Ba₂Zn(BO₃)₂ in C2/m, #12 by ML-r2SCAN+U => estimated band gap 4.57 eV
SmPtGa in Pnma, #62 by ML-DFT-r2SCAN => K0 115 GPa